Values estimated by a neural network for known or invented materials

[ML-r2SCAN meta-GGA] CaFeMo2 in Pnma, No. 62: E_form = 0.26 eV atom⁻¹
[ML-r2SCAN meta-GGA] LaNiZr2N4 in Cmcm: E_form = -1.48 eV atom⁻¹
[ML-r2SCAN meta-GGA] Sr8Mg3HgAs4 in C2: E_form = -0.88 eV atom⁻¹
[ML-r2SCAN meta-GGA] CoTa9Y2 in Pmma, No. 51: E_form = 0.06 eV atom⁻¹